These calculated values have been blurred a little, so none is exact

approximate r2SCAN run on YOF (R-3m), Au migration by the interstitial mechanism, rhombohedral, charge -1 (remark: In r2SCAN a form with the displaced host atom further from the guest, or the host further rearranged, lies up to 0.4 eV below the lowest compact form) finished: hopping barrier for long-range diffusion (within the (0 0 1) plane) = 0.55 eV
approximate HSE06 run on InP, interstitial Ar atoms carrying total charge 0, zinc-blende finished: migration energy (in all three dimensions) = 1.44 eV